Surrogate-model predictions

Si in Fd-3m, Mg migration by the vacancy mechanism, diamond-cubic, on Si's site, paired with a vacancy of Si, charge -1 | ML-r2SCAN meta-GGA | migration barrier: 1.85 eV
tetragonal Hf1 O4 Si1 in I4₁/amd, tetragonal, diffusion of interstitial germanium, zircon-type, 2- charge state | ML-estimated r2SCAN meta-GGA | migration barrier: 0.76 eV
YF3 in Pnma, Co migration by the interstitial mechanism, orthorhombic, charge +2 | ML-predicted r2SCAN meta-GGA | migration barrier: 1.78 eV
cubic TaC (tantalum carbide) in Fm3̄m, cubic, migration of the Se_C–Va_C pair, rock-salt | ML-predicted r2SCAN meta-GGA | migration barrier: 4.03 eV
hexagonal GaN (gallium nitride) in P6₃mc, hexagonal, diffusion of interstitial nickel, wurtzite, 1+ charge state | ML-r2SCAN meta-GGA | migration barrier: 0.83 eV
tetragonal SnO (tin oxide) in P4/nmm, tetragonal, diffusion of interstitial palladium, tetragonal, 2+ charge state | ML-predicted r2SCAN meta-GGA | migration barrier: 0.92 eV
cubic In₂O₃ (indium oxide) in Ia3̄, cubic, diffusion of interstitial tungsten, bixbyite, 4+ charge state | ML-HSE06 hybrid DFT | migration barrier: 1.63 eV
hexagonal AlN (aluminum nitride) in P6₃mc, hexagonal, migration of the I_N–Va_N pair, wurtzite, 1- charge state | estimated r2SCAN meta-GGA | migration barrier: 5.01 eV